TaB2(0001) (P6/mmm)/RuSb2(010) (Pnnm) stack by ML-r2SCAN+rVV10 with HSE06 band edges (remark: this method failed a lab check) → Schottky barrier to the conduction band -0.12 eV
GaP(100) contacted by ScAg by ML-r2SCAN with HSE06 band edges (remark: this method failed a lab check) → Schottky barrier to the conduction band 0.83 eV
C6H8CdI2N4 (C2/c, #15) by ML-DFT-HSE06 → predicted bandgap 4.38 eV
Ba2Mg2SbAsO (I4mm, #107) by ML-r2SCAN and r2SCAN+rVV10 → ε_∞ 7.91
In0.125Al0.6875Ga0.1875N/AlGaN (93.75% Al) heterojunction, (0001) orientation, at the in-plane lattice constant of GaN by ML-HSE06 + spin-orbit coupling (remark: this method failed a lab check) → E_v(In0.125Al0.6875Ga0.1875N) - E_v(Al0.9375Ga0.0625N) 0.15 eV
BaF2(110) (Fm-3m) on top of CuGaSe2(101) (I-42d) by ML-r2SCAN+rVV10 (remark: this method failed a lab check) → interfacial work of separation 0.41 J m⁻²
a-Sc0.6Si0.4O1.7 on InAlAs2 by ML-r2SCAN with hybrid band edges (remark: a learned potential made the glass; this method failed a lab check) → electron barrier height 2.36 eV
BaZr2YC2N2 (R-3m, #166) by ML-DFT-r2SCAN → formation enthalpy -1.04 eV per atom
Mo3HSF23 (I4mm) by ML-r2SCAN, quasi-harmonic to first order → r2SCAN-calculated average linear thermal expansivity at T = 300 K 32.6 ×10⁻⁶ K⁻¹
intermetallic NiIn2 (Fddd, #70), (131) facet by ML-r2SCAN+rVV10 → work function 4.30 eV
Sr2Np2TlIn2O10 (C2/m) by ML-DFT-r2SCAN → CBM effective mass 7.6 m_e
Gd3NSe3 (Pnma, #62), (101) facet by ML-DFT-r2SCAN → ionisation energy 5.25 eV
β-Ga2O3(-201) contacted by ZrH by ML-r2SCAN with HSE06 band edges (remark: this method failed a lab check) → Schottky barrier to the conduction band -0.15 eV
CuAlSe2(110) (I-42d)/Sr2Sn(001) (Pnma) junction by ML-r2SCAN+rVV10 with HSE06 band edges → E_v(CuAlSe2) - E_v(Sr2Sn) -1.54 eV
hafnium titanium carbide Hf3TiC4 (Pm-3m, #221), neutral vacancy on the carbon sublattice, C-rich by ML-DFT-r2SCAN → E_form 0.83 eV
Gd8CuP3I8 (F-43m, #216) by ML-r2SCAN+rVV10 → formation enthalpy -1.50 eV per atom